Estimated by a model fitted to DFT

m-ZrO2, complex formed by a Sr substitutional on Zr and interstitial Li (Sr(Zr)–Li(i)) by ML-predicted HSE06 => binding energy (positive if they attract) (Fermi level at the host's own trapped hole's level) -0.01 eV
sinoite (Si2N2O), complex formed by a W substitutional on Si and interstitial H (W(Si)–H(i)) by estimated HSE06 => binding energy (positive if they attract) (W_Si(-1) + H_i(-1) → W_Si–H_i(-2)) 0.06 eV
fluorite-type CaF2, vacancy-mediated Sc diffusion on the Ca sublattice, q = -1 by ML-estimated r2SCAN => migration barrier 2.55 eV
cubic Sc2O3 [Ia-3], Ca on Sc's site next to Ge on Sc's site by ML-HSE06 => binding energy (positive if they attract) (Fermi level at mid-gap) 0.46 eV